Crystal	Symmetry	Theory	Static dielectric constant κ
SrMnGeO5	#64	ML-r2SCAN+U and HSE06	13.6
Mg3Si9N36C	#160	ML-r2SCAN	5.31
Hg3AsSe4Br	P63mc	ML-r2SCAN and r2SCAN+rVV10	16.1
Ni2Zr3O8	P63mc	ML-r2SCANh	17.1
PtSnS4	#12	ML-r2SCAN and r2SCAN+rVV10	13.0
FrYO2	#194	ML-r2SCAN0	15.7
K2SnO2	#19	ML-r2SCAN	8.2
Ra2MnB6O12	#148	ML-r2SCAN+U and HSE06	7.8
KScTi15O32	#25	ML-B3LYP	25.4
Sr3Al2As4	#62	ML-r2SCAN and r2SCAN+rVV10	15.3
Li9NO3	#221	ML-r2SCAN	10.5
Ba3CaZnNiTe6	#15	ML-r2SCAN and r2SCAN+rVV10	15.2
CsFeMo2O8	#1	ML-r2SCAN+U and HSE06	8.7
Sc2SnSe4	#227	ML-r2SCAN and r2SCAN+rVV10	23.0
LaAsAuOF9	#2	ML-r2SCAN and r2SCAN+rVV10	5.97
Zn8CrAs3W4O24	#14	ML-r2SCAN+U and HSE06	16.0
Be2GeSiN4	#7	ML-r2SCAN	8.7
Ba2Cu2ZrSe5	#12	ML-r2SCAN and r2SCAN+rVV10	30.2
monoclinic Na2CO3	-	ML-r2SCAN	5.71
SrZnSe2	Pmc21	ML-r2SCAN and r2SCAN+rVV10	12.1
Ca2CoSbO6	#14	ML-r2SCAN+U and HSE06	19.0
Li3Hg2Bi3Pt3S11	#166	ML-r2SCAN	26.0
AgAl5Se4Te4	P-42m	ML-r2SCAN and r2SCAN+rVV10	8.6
NaCaNbO4	#63	ML-r2SCAN	10.0